# Properties predicted by machine learning (not simulated directly)

| crystal | space group | case | method | remark | result |
|---|---|---|---|---|---|
| AuLaSe | P4/nmm, #129 | - | ML-HSE | - | estimated energy gap 0.00 eV |
| amorphous HfO$_2$/crystalline IrW interface | - | - | ML-r²SCAN | a learned potential made the glass; this method failed a lab check | metal gate effective work function 4.45 eV |
| P$_3$Sc$_2$Zr | Pnma, #62 | (100) slab | ML-RPBE | - | RPBE adsorption energy of OH -0.47 eV |
| LaCeN2 | P4/mmm | (101) surface | ML-r²SCAN | - | work function 2.01 eV |
| Ag$_6$F$_{12}$Hf | R$\bar{3}$, #148 | (10$\bar{1}$1) slab | ML-r²SCAN | - | work function 6.41 eV |
| CuBeAlTe3 | Cm | - | ML-HSE06+D3 | - | estimated energy gap 1.96 eV |
| CdCu$_2$S$_2$Se$_2$Si | C2, #5 | Al dopant on a Si site | ML-r2SCAN with HSE06 band edges | further charges may be stable | transition level ε(0/1-) measured from the VBM 0.10 eV |
| AlBHgO$_4$ | Pnma, #62 | (100) slab, from the bulk band edges | ML-r²SCAN | - | VBM depth below vacuum 6.43 eV |
| BaNi$_3$RhRu$_3$Zr$_4$ | Pmmn, #59 | - | ML-r²SCAN | - | Drude plasma frequency 2.99 eV |
| La3PrEr2Te3O6 | P2_1, No. 4 | - | ML-r²SCAN | - | ε$_s$ 20.5 |
| C$_5$H$_5$N$_6$KO | P2$_1$/c, #14 | - | ML-r2SCAN+rVV10 | - | G-modulus 8.3 GPa |
| amorphous B$_{0.78}$Al$_{0.22}$O$_{1.018}$N$_{0.321}$ | - | - | ML-r2SCAN+rVV10 | a learned potential made the glass | energy of formation from the elements -2.21 eV per atom |
| Cd$_2$Na$_2$Sr | I4/mmm, #139 | - | ML-r²SCAN | - | formation enthalpy -0.16 eV per atom |
| Mo$_3$B$_2$ (100) deposited on MnSe (100) | - | - | ML-r2SCAN+rVV10 with HSE06 band edges | this method failed a lab check | electron barrier height 1.30 eV |
| B$_3$I$_2$Mg$_2$Pd$_{10}$Pt$_3$ | P$\bar{3}$m1, #164 | - | ML-r²SCAN | - | electron-phonon resistivity at 300 K 31.6 μΩ cm |
| GeK$_2$OSe$_2$ | C2/m, #12 | - | ML-r2SCAN+rVV10 | - | effective mass of holes 2.04 m0 |